Estimates for ideal, clean interfaces

Task: estimate the estimated r2SCAN+rVV10 result for cubic HfO₂ (111) with a hexagonal Ti (0001) overlayer (remark: this method failed a lab check: work of separation).
Answer: work of interfacial separation 2.49 J m-2

Task: estimate the estimated r2SCAN+rVV10 result for I4/mcm Mo2B(001) on Fm-3m Ag(110).
Answer: work of interfacial separation 2.74 J m-2

Task: estimate the estimated r2SCAN+rVV10 result for Fm-3m TaC(100) on P63/mmc Ta3AlC2(0001).
Answer: work of interfacial separation 3.96 J m-2

Q: What does estimated r2SCAN+rVV10 give for L-Mg₂NF (100) with a 3C-Ag (110) overlayer (remark: this method failed a lab check: work of separation)?
A: The work of interfacial separation is 1.01 J m-2.